1. Ca15Ta9In2O38F5 [P6_3/m, No. 176]: ML-DFT-r2SCAN static dielectric constant 18
2. Cs4Rb6Te5Se4S6 [Cmc2_1, No. 36]: ML-r2SCAN+rVV10 static dielectric constant 9
3. ordered Bi2Te1.5S1.5 [Cm, No. 8]: ML-DFT-r2SCAN static dielectric constant 74
4. Ag2BeGeTe2S2 [P422]: ML-DFT-r2SCAN static dielectric constant 12